| crystal | space group | case | functional | remark | result |
|---|---|---|---|---|---|
| Ba2B4Se13 | P21/c | F on Se's site | ML-HSE06 hybrid DFT | further charges may be stable | (+/0) donor level above the valence band 0.71 eV |
| MgP₂Si | I-42d | - | ML-r2SCAN, quasi-harmonic to first order | - | mean linear thermal expansion coefficient at 300 K from r2SCAN 4.1 ppm/K |
| TiAl₃/diamond (100) Schottky contact | - | - | ML-r2SCAN meta-GGA | - | interface energy per unit area 3.51 J m-2 |
| Immm V3B4(001) on P42/mnm TiO2(101) | - | - | ML-r2SCAN+rVV10 | this method failed a lab check | separation work 3.03 J m-2 |
| Ama2 Sr2SnS4(100) on P21 HfZrO4(001) [ferroelectric hafnia (100)] | - | - | ML-r2SCAN+rVV10 | this method failed a lab check | separation work 0.75 J m-2 |
| In₀.₂₅Ga₀.₇₅As₀.₃₁₂₅Sb₀.₆₈₇₅/In₀.₆₂₅Al₀.₃₇₅As₀.₈₁₂₅Sb₀.₁₈₇₅ heterojunction, (001) orientation, at the in-plane lattice constant of GaSb | - | - | ML-HSE06 with spin–orbit coupling | this method failed a lab check | conduction-band edge of the second layer above that of the first layer -0.01 eV |
| GdTaO₄ (11-1)/NiWO₄ (010) junction | - | - | ML-r2SCAN+rVV10 with HSE06 band edges | 4f levels left out | valence-band edge of the film above that of the substrate -0.32 eV |
| barium molybdenum oxide BaMo₃O₁₀ | P2₁/c | Ta atom occupying a Mo lattice site (TaMo) | ML-DD-RSH-CAM | further charges may be stable | acceptor ionization energy (0/-) 2.46 eV |
| Cu (001)–β-NaFeO2-type MgSiN₂ (100) interface | - | - | ML-r2SCAN+rVV10 with HSE06 band edges | - | Schottky barrier Φn 3.26 eV |
| La-Rh-Sn compound LaRh₂Sn | Pmmn | - | ML-r2SCAN meta-GGA | - | ωp 3.42 eV |
| Lu₂WO₆ (001)/AlInAs₂ (100) [zincblende (110)] junction, fit 2 | - | - | ML-r2SCAN+rVV10 with HSE06 band edges | - | valence-band edge of the film above that of the substrate -3.55 eV |
| Bi (0001)/ML WS₂ | - | - | ML-r2SCAN+rVV10 with HSE06 band edges | this method failed a lab check | Schottky barrier Φn 0.31 eV |
| a-Al₂O₃-SiO₂-B₂O₃ (43.8 mol% SiO₂ and 12.5 mol% B₂O₃, balance Al₂O₃) | - | - | ML-r2SCAN meta-GGA | a learned potential made the glass | static relative permittivity 6.05 |
| NbAs (001)/LuNbO₄ (110) Schottky contact | - | - | ML-r2SCAN+rVV10 with HSE06 band edges | this method failed a lab check | Schottky barrier Φn 0.97 eV |
| β-(AlₓGa₁₋ₓ)₂O₃ (x = 0.625)/β-(AlₓGa₁₋ₓ)₂O₃ (x = 0.375) heterojunction, (010) orientation, at the in-plane lattice constant of β-Al₀.₂₅Ga₁.₇₅O₃ | - | - | an ML model of a dielectric-dependent hybrid with spin–orbit coupling | this method failed a lab check | valence-band edge of the first layer above that of the second layer -0.09 eV |
| UNi2As2 | P4/nmm | As and Ni on each other's sites, charge: 0 | ML-r2SCAN meta-GGA | - | defect formation energy E_form of a closely spaced antisite pair 2.25 eV |
| B₇Pt₁₂Rh₇Zr₈ | P-6m2 | - | ML-r2SCAN meta-GGA | - | bulk elastic modulus 238 GPa |
| a-Cr₄₂Te₂₇Ge₂₁Nb₁₀ | - | - | ML-r2SCAN+rVV10 | a learned potential made the glass | Young's modulus E 56 GPa |
| Y2TiO5 | Pnma | Ta on Ti's site | ML-HSE06 hybrid DFT | further charges may be stable | (+/0) donor level above the valence band 4.48 eV |
| Rb3Ga2As2 | Immm | (112) surface | ML-r2SCAN+rVV10 | - | γ_surf 0.33 J m-2 |
| HfZr in contact with a-Al₂O₃ | - | - | ML-r2SCAN meta-GGA | a learned potential made the glass; this method failed a lab check | eWF 3.69 eV |
| lithium cerium manganese selenide Li₂CeMnSe₄ | C2/c | - | ML-r2SCAN+U | - | ΔEf -1.48 eV/atom |
| amorphous Ta₂O₅-doped SrO (22.7 mol% Ta₂O₅) | - | - | ML-r2SCAN meta-GGA | a learned potential made the glass | static relative permittivity 13.7 |
| Fm-3m Pt(110) on Cm InGa3N4(010) [wurtzite (11-20)] | - | - | ML-r2SCAN+rVV10 with HSE06 band edges | this method failed a lab check | Schottky barrier Φn 0.74 eV |